Estimated by a model fitted to DFT

When a film of ZrPtGe(001) on PtSn(10-11) is calculated with estimated r2SCAN+rVV10, the work of separation (WoS) is 3.08 J/m².
We ran estimated r2SCAN+rVV10 on a film of SrPd<sub>5</sub>(10-10) on ThGe(100) and found that its work of separation (WoS) is 3.25 J/m².